Neural-network predictions for real and hypothetical materials.

Calculations on amorphous Ni74Hf26 oxide with ML-r2SCAN+rVV10 (remark: a learned potential made the glass) yield an elastic modulus (E) of 119 GPa.
With ML-HSE06 hybrid DFT, we obtain for a S-on-Ga antisite (SGa) in Cu₂GaBS₄ (space group No. 82) (remark: further charges may be stable) an acceptor ionization energy (0/-1) of 0.95 eV.